# Machine-learning estimates (not simulated directly)

- Pd (Fm-3m), dilute Al solute: ML-r2SCAN heat of solution from its element -2.7 eV
- Zn3TeO4F4 (P2/m): ML-HSE06 estimated band gap 3.1 eV
- rhombohedral elemental antimony (R-3m, no. 166), dilute Cu dopant: ML-r²SCAN+rVV10 heat of solution from its element 1.1 eV
- Hf10Ta6Ti4N15 (P-62c), N migration by the interstitial mechanism, path: the easiest: ML-r²SCAN on a learned potential's paths migration barrier 2.3 eV
- monoclinic Zr3Sn2S8 (C2/m, no. 12), interstitial Zr: ML-r²SCAN+rVV10 with HSE06 band edges (remark: further charges may be stable) transition level above valence band (+1/0) 1.2 eV
- cubic Nb2Ni21B6 (Fm-3m, no. 225), (110) surface: ML-r2SCAN surface energy 2.7 J/m²
- hexagonal HoPtP (P63/mmc, no. 194): ML-r2SCAN resistivity at 300 K 36 μΩ cm
- h-YInO3(11-20)/cubic PbTe(111) heterojunction: ML-r²SCAN+rVV10 with HSE06 band edges valence offset (film less substrate) -2.7 eV
- Y42In14As8Ir2N7O5 (Pmmn): ML-r²SCAN+rVV10 estimated band gap 0.0 eV
- TaAlSe (Cmcm): ML-r²SCAN+rVV10 formation energy -0.6 eV per atom
- LaZn5/AlN(000-1) stack: ML-r2SCAN interface energy 1.6 J/m²
- rhombohedral dinickel orthosilicate (R-3, no. 148): ML-r²SCAN+rVV10 formation energy -2.0 eV per atom
- triclinic C16H15 (P-1, no. 2): ML-r²SCAN+rVV10 bulk modulus 11 GPa
- a-ZrSiKOx (Zr:Si:K = 58:35:7): ML-r²SCAN+rVV10 (remark: a learned potential made the glass) Young's modulus 94 GPa
- monoclinic SnGeSe3 (P21/c, no. 14), Ge on the Sn site: ML-HSE06 (remark: further charges may be stable) transition level above valence band (0/-1) 1.2 eV
- tetragonal Y2Pt3AlGe4 (P-4m2, no. 115): ML-r2SCAN estimated band gap 0.0 eV
- NaLa2TaO6 (P21/c): ML-r2SCAN bulk modulus 113 GPa
- trigonal CaRh3 (P31m, no. 157): ML-PBEsol bulk modulus 154 GPa
- a-Ge–As–S (12 at.% Ge, 47 at.% As and 41 at.% S): ML-r²SCAN+rVV10 (remark: a learned potential made the glass) formation energy -0.1 eV/atom
- monoclinic Ta3Te (P21/m, no. 11): ML-PBEsol resistivity at 300 K 76 μΩ cm
- triclinic Y2MnSc3 (P1, no. 1): ML-r2SCAN estimated band gap 0.0 eV
- hexagonal ordered Ga0.5Al0.5Te (P-6m2, no. 187), at 300 kelvin: ML-r²SCAN+rVV10 isotopically pure lattice thermal conductivity 14 W/(m K)
- monoclinic Sr3B2S6 (C2/c, no. 15), B-site Si: ML-HSE06 (remark: further charges may be stable) transition level above valence band (+1/0) 1.8 eV
- CdOs on amorphous Al2O3: ML-r2SCAN (remark: a learned potential made the glass; this method failed a lab check) effective work function 3.9 eV